Estimated by a model fitted to DFT

| Compound | Case | Theory | Result |
|---|---|---|---|
| baddeleyite-type HfO2 | Na replacing a Hf atom beside In substituting for Hf | ML-HSE06 | pair binding energy (In_Hf(0) + Na_Hf(+1) → In_Hf–Na_Hf(+1)) 0.63 eV |
| tetragonal ZrO2 | W_int^+6 | surrogate r2SCAN | migration energy 3.2 eV |